C₁₀H₂₀N₆NiO₈S₂ (space group P1̄) by ML-r²SCAN+rVV10 => hole effective mass m_h* 9.8 mₑ
Li4TaNb3O12 (space group R3), Zn on Li's site, in the growth that favours it most by ML-r²SCAN with HSE06 band edges (remark: further charges may be stable) => formation energy (E_F = E_g/2) -1.08 eV
film of Ag (111) on PbWO₄ (101) (scheelite structure) by ML-r²SCAN+rVV10 with HSE06 band edges => E_c − E_F at the interface 1.95 eV
CdNbO2N (space group Pmc21) by ML-r2SCAN => effective mass of electrons 0.92 mₑ
face-centered cubic Al, dilute solid solution of manganese by ML-r2SCAN => dissolution energy from the elemental solute -0.61 eV
Pa₃Rh₃Sb₄ (space group I4̄3d), Zn_Sb by ML-r²SCAN with HSE06 band edges (remark: further charges may be stable) => (0/-) charge transition level above the VBM 0.07 eV
amorphous Zr₀.₆₈Ge₀.₂₁In₀.₁₁O₁.₉₄₅ by ML-r²SCAN+rVV10 (remark: a learned potential made the glass) => E 121 GPa
Sr₂HgTeSe₂(110) slab (space group Cmc2₁) by an ML model of the study of adsorption in HSE06 (starting from r²SCAN+rVV10's structures) => S adsorption energy (HSE06) 0.22 eV
CuInW₂O₈ (space group I4̄c2), Mg_Cu by ML-DD-RSH-CAM (remark: further charges may be stable) => (+/0) charge transition level above the VBM 2.36 eV
Sr₀.₅Pb₀.₅Hf₀.₂₅Sn₀.₇₅O₃–Sr₀.₅Ca₀.₅Zr₀.₅Hf₀.₅O₃ heterointerface on a (001) KTa₀.₅Sb₀.₅O₃ substrate by an ML model of a dielectric-dependent hybrid + spin-orbit coupling (remark: this method failed a lab check) => conduction band discontinuity ΔE_c (positive if higher in the second layer) 1.05 eV
Ca2Au3Zn4Ge (space group P-4m2), Au and Ca on each other's sites, charge: 0 by ML-r2SCAN => formation energy of a close antisite pair 1.71 eV
La2O2(O2) (space group C2/m), F on O's site by ML-r²SCAN with HSE06 band edges (remark: further charges may be stable) => (+/0) charge transition level above the VBM 1.61 eV
PbHfO₃–SrHfₓSn₁₋ₓO₃ (x = 0.75) heterointerface on a (001) SrHf₀.₅Ti₀.₅O₃ substrate by an ML model of a dielectric-dependent hybrid + spin-orbit coupling (remark: this method failed a lab check) => valence band discontinuity ΔE_v (positive if higher in the first layer) 1.41 eV
ZrRh3 on diamond(111) by ML-r2SCAN => interface energy per unit area 3.31 J/m2
Mg₂(PO₄)(OH)·3H₂O (space group P2₁/c) by ML-r2SCAN => rigidity modulus 36.2 GPa
YAlO₂ (space group R3̄m) by ML-r²SCAN+rVV10 => rigidity modulus 71 GPa